Estimated by a model fitted to DFT

trigonal CaCd2As2 (0001) covered by tetragonal Sn (101); ML-r2SCAN+rVV10 (remark: this method failed a lab check: work of separation); work of separation: 0.72 J/m²
Td-TaIrTe4 (001) covered by TiSi2 (010) (Cmcm); ML-r2SCAN+rVV10; work of separation: 1.17 J/m²
monoclinic Ba2ZnO3 (001) covered by cubic Ge (100); ML-r2SCAN+rVV10; work of separation: 1.24 J/m²
Fm-3m Au(110) on Cmcm ZrGe2(010); ML-r2SCAN+rVV10; work of separation: 2.41 J/m²
I4/mcm KInTe2(100) on P63/mmc BaAgSb(0001); ML-r2SCAN+rVV10; work of separation: 0.53 J/m²
anti-ThCr2Si2-type Gd2BiO2 (001) covered by hexagonal C (0001); ML-r2SCAN+rVV10; work of separation: 1.32 J/m²
hexagonal Ti (10-10) covered by monoclinic Ir4Si5 (001); ML-r2SCAN+rVV10; work of separation: 4.7 J/m²
I4/mmm Ba2HfS4(001) on Fm-3m BaO(100); ML-r2SCAN+rVV10; work of separation: 0.47 J/m²
Cu (001)–C54-structured TiSi2 (010) interface; ML-r2SCAN+rVV10 (remark: this method has passed no lab check, and failed one on pairs that react); work of separation: 3.31 J/m²
cubic HfN (100) covered by TiSi2 (111) (Fddd); ML-r2SCAN+rVV10; work of separation: 2.04 J/m²
cubic RhSi (110) covered by fcc Rh (111); ML-r2SCAN+rVV10; work of separation: 4.07 J/m²
rosiaite-type PbSb2O6 (11-20) covered by orthorhombic Cu2GeTe3 (121); ML-r2SCAN+rVV10 (remark: this method failed a lab check: work of separation); work of separation: 0.96 J/m²
P63/mmc LaSeF(10-10) on P-3m1 SrZn2As2(10-11); ML-r2SCAN+rVV10; work of separation: 0.49 J/m²
cubic Rb2Te (110) covered by α-Ge3N4 (10-10); ML-r2SCAN+rVV10; work of separation: 1.32 J/m²
fcc Pt (100) covered by L12 ScRh3 (100); ML-r2SCAN+rVV10; work of separation: 5.61 J/m²
bcc Nb (110) covered by CsCl-type SmRh (110); ML-r2SCAN+rVV10; work of separation: 3.43 J/m²